* In on CdZnTe2(110): ML-r²SCAN interface energy E$_{int}$ 0.08 J/m^2
* Mg2HfO4 in R32: ML-r²SCAN static ε$_r$ 12.4
* HfIr$_3$ contact on GaN(10-10): ML-r2SCAN with HSE06 band edges (remark: this method failed a lab check) E$_c$ − E$_F$ at the interface 1.14 eV
* rhombohedral Sr$_7$Zr(BO$_3$)$_6$ in R-3, chromium substitutional on zirconium: ML-HSE (remark: further charges may be stable) ε(0/1−) − E$_v$ 1.34 eV
* orthorhombic CaLa$_2$Ru$_6$P$_6$ in Immm: ML-GGA-PBEsol G 68 GPa
* rhombohedral BaPd(AsO$_4$)$_2$ in R-3: ML-HSE predicted band gap E$_g$ 3.40 eV
* monoclinic K$_2$Mg$_2$Nb$_4$O$_{13}$ in C2/c: ML-r²SCAN G 34.5 GPa
* cubic CeO$_2$ (cerium dioxide) in Fm-3m, iron substitutional on cerium: ML-r2SCAN with HSE06 band edges (remark: further charges may be stable) ε(1+/0) − E$_v$ 1.20 eV
* cubic Ba$_3$Sn$_2$O$_5$S$_2$ in I2$_1$3: ML-r2SCAN and r2SCAN+rVV10 static ε$_r$ 13.1
* hexagonal SrAuIn(11-21) surface in P-62m: an ML model of the study of adsorption in HSE06 (starting from r2SCAN's structures) OH adsorption energy (HSE06) -1.24 eV
* body-centered cubic zinc, isolated Pt solute atom: ML-r²SCAN solution energy relative to the elemental solute -1.15 eV
* 1L InSe/Ti(10-11) interface: ML-r2SCAN+rVV10 with HSE06 band edges (remark: this method failed a lab check) E$_c$ − E$_F$ at the interface 0.91 eV
* orthorhombic Cs$_2$MgGe$_4$ in Cmcm: ML-r²SCAN enthalpy of formation -0.21 eV per atom
* Cu$_3$Au(111) bonded to Zr-terminated ZrB$_2$(0001): ML-r2SCAN+rVV10 (remark: this method failed a lab check) interface separation energy 4.02 J/m^2
* AlNb3O6 in P6322: ML-r2SCAN, quasi-harmonic to first order mean linear thermal expansion coefficient at 300 K from r2SCAN 5.6 ppm/K
* triclinic MnPbF$_4$ in P-1: ML-r2SCAN+U CBM effective mass 0.89 m0
* Pb$_3$O$_4$(100) [Pbam] deposited on AlInAs$_2$(100) [P-4m2] [zincblende (110)]: ML-r2SCAN+rVV10 with HSE06 band edges valence-band offset (film minus the substrate) -0.95 eV
* junction between Ga$_{0.9375}$Al$_{0.0625}$As and Al$_{0.6875}$In$_{0.3125}$As, coherently strained to (001)-oriented Al$_{0.25}$Ga$_{0.75}$P: ML-HSE06 with spin–orbit coupling (remark: this method failed a lab check) valence-band offset (first layer minus the second layer) 0.21 eV
* junction between Ga$_{0.5}$In$_{0.5}$P and Zn$_{0.625}$Cd$_{0.375}$S$_{0.5}$Se$_{0.5}$, coherently strained to (001)-oriented GaAs: ML-HSE06 with spin–orbit coupling (remark: this method failed a lab check) valence-band offset (first layer minus the second layer) 0.60 eV
* orthorhombic K$_2$AgInP$_2$ in Ibam: ML-r2SCAN+rVV10 (remark: without LO-TO splitting) ω$_{max}$(Γ) 280 1/cm
* ZrRu2 on SiGe(001): ML-r²SCAN interface energy E$_{int}$ -0.03 J/m^2
* monoclinic Lu$_2$Si$_4$CN$_6$ in P2$_1$/c: ML-r²SCAN (remark: without LO-TO splitting) ω$_{max}$(Γ) 1082 1/cm
* CsP2IO8 in C2/m, (100) surface: ML-r²SCAN VBM depth below vacuum 7.31 eV
* Pbcn Mo2C(101) on P4/nmm SmSF(001): ML-r2SCAN+rVV10 with HSE06 band edges (remark: this method failed a lab check; 4f levels left out) E$_c$ − E$_F$ at the interface -0.14 eV
* RuSc in contact with a-HfO$_2$, with 2 interfacial O atoms per nm²: ML-r²SCAN (remark: a learned potential made the glass; this method failed a lab check) EWF 3.63 eV
* monoclinic MnAuTe$_2$(30-1) surface in P2$_1$/m: ML-RPBE surface formation energy 0.03 J/m^2
* monoclinic InSe (indium monoselenide) in C2/m, (001) surface, from the bulk band edges: ML-HSE VBM depth below vacuum 5.57 eV
* amorphous (WO$_3$)$_{0.514}$(SnO$_2$)$_{0.246}$(Ga$_2$O$_3$)$_{0.117}$(ZnO)$_{0.123}$: ML-r2SCAN+rVV10 (remark: a learned potential made the glass) mass per unit volume 5.83 g/cm3
* BaNb$_4$O$_6$(001) [P4/mmm] deposited on BiTi$_8$O$_7$(010) [Cmmm]: ML-r2SCAN+rVV10 (remark: this method failed a lab check) work of separation per unit area 2.15 J/m^2
* α-hafnium nitride chloride(001) surface, from the bulk band edges: ML-r2SCAN+rVV10 VBM depth below vacuum 6.85 eV
* BaB$_2$Se$_6$(001) [Cmce] deposited on Hf$_3$Ge$_2$(100) [P4/mbm]: ML-r2SCAN+rVV10 (remark: this method failed a lab check) work of separation per unit area 2.43 J/m^2
* tetragonal LiCdPS$_4$ in I-4: ML-r²SCAN direction-averaged phonon thermal conductivity of the isotopically pure crystal at 300 K from the Boltzmann transport equation with r2SCAN 2.72 W/m-K